Machine-learning estimates for materials that may not exist (not calculations):

InCo12Zr3 (P4/mmm) was studied in ML-DFT (r2SCAN), where its optical reflectivity R at 450 nm equals 57.0 %.

SnMnBaCl6 (P3) was studied in ML-r²SCAN+U and HSE06, where its refractive index (RI) equals 1.87.

Within ML-DFT (r2SCAN), YTiFe4 (F-43m) is found to have a Re(ε) at 633 nm of -5.0.

Within ML-DFT (r2SCAN), a (100)-oriented surface of Mn2YO5 (Pbam) is found to have a mean tensile surface stress (τ_11 + τ_22)/2 of -1.61 N/m.

NiRb2Cl5 (P-6m2) was studied in ML-DFT (r2SCAN), where its magnetic polarization J equals 0.036 T.

The neutral zinc vacancy in ZnAg2GeS4 (Pc) (Zn-rich) was studied in ML-DFT (r2SCAN), where its formation energy before relaxation equals 3.84 eV.

Mn8La3Sr (R3m) was studied in ML-DFT (r2SCAN), where its minimum plasma energy ħω_p equals 1.25 eV.

A (10-10)-oriented surface of PdMoP8 (P-31c) was studied in ML-DFT (r2SCAN), where its mean tensile surface stress (τ_11 + τ_22)/2 equals 0.52 N/m.